Surrogate-model predictions

Na(110)/NaF(001) | ML-r2SCAN+rVV10 (remark: this method failed a lab check: a work of adhesion's change between two substrates) | work of separation: 0.22 J/m²
P63/mmc MoS2(0001) on 6H SiC(0001)A | ML-r2SCAN+rVV10 | work of separation: 1.16 J/m²
tetragonal Ni2B(211)/hexagonal NiSb(10-10) interface | ML-r2SCAN+rVV10 | work of separation: 2.02 J/m²
Fm-3m Pd(100) on I4/mcm Pt3Ge(211) | ML-r2SCAN+rVV10 | work of separation: 3.56 J/m²
cubic ScAs(100)/rock-salt HgPo(100) interface | ML-r2SCAN+rVV10 | work of separation: 0.79 J/m²
AgMg(110)/SrO-terminated SrTiO3(001) | ML-r2SCAN+rVV10 (remark: this method failed a lab check: a work of adhesion's change between two substrates) | work of separation: 0.79 J/m²
monoclinic Ta2Se3(10-1)/cubic NbRuSb(110) interface | ML-r2SCAN+rVV10 (remark: this method failed a lab check: work of separation) | work of separation: 1.09 J/m²
cubic K2SnCl6(110)/rock-salt HoN(100) interface | ML-r2SCAN+rVV10 | work of separation: 0.39 J/m²
cubic NdSe(100)/cubic PbS(100) interface | ML-r2SCAN+rVV10 (remark: this method failed a lab check: work of separation) | work of separation: 1.08 J/m²
cubic TiN(100)/fcc Co(110) interface | ML-r2SCAN+rVV10 | work of separation: 2.6 J/m²
orthorhombic VB(010)/B2 HoRh(110) interface | ML-r2SCAN+rVV10 | work of separation: 3.93 J/m²
R-3m Sb(0001) on C2/m NbTe2(10-1) | ML-r2SCAN+rVV10 | work of separation: 0.25 J/m²
rhombohedral YI3(0001)/trigonal MgBe2N2(0001) interface | ML-r2SCAN+rVV10 | work of separation: 0.19 J/m²
rock-salt GdSb(100)/tetragonal Ni3P(100) interface | ML-r2SCAN+rVV10 | work of separation: 2.28 J/m²
I4/mmm La2BiO2(101) on P63/mmc Ti2GaC(0001) | ML-r2SCAN+rVV10 | work of separation: 2.77 J/m²
Be(0001)/V-terminated V3Si(001) | ML-r2SCAN+rVV10 (remark: this method has passed no lab check, and failed one on pairs that react) | work of separation: 3.16 J/m²
Pnma CsPbBr3(010) on Pnma LaAsTe(001) | ML-r2SCAN+rVV10 | work of separation: 0.96 J/m²
Ga(010)/BaSO4(100) | ML-r2SCAN+rVV10 (remark: this method failed a lab check: a work of adhesion's change between two substrates) | work of separation: 0.57 J/m²
cubic Fe(111)/rhombohedral SrSn2As2(0001) interface | ML-r2SCAN+rVV10 | work of separation: 2.64 J/m²
Fm-3m Ir(110) on Fmmm Rb2P3(001) | ML-r2SCAN+rVV10 (remark: this method failed a lab check: work of separation) | work of separation: 0.78 J/m²
Ru(0001)/S-terminated Ti2SC(0001) | ML-r2SCAN+rVV10 (remark: this method has passed no lab check, and failed one on pairs that react) | work of separation: 2.49 J/m²
zinc-blende AlSb(110)/orthorhombic InOF(101) interface | ML-r2SCAN+rVV10 | work of separation: 1.33 J/m²
Pm-3m ScRh3(111) on Fm-3m Yb(111) | ML-r2SCAN+rVV10 | work of separation: 3.02 J/m²
α-Ti3AlC2(0001)/hexagonal BeO(0001)B interface | ML-r2SCAN+rVV10 (remark: this method failed a lab check: work of separation) | work of separation: 2.95 J/m²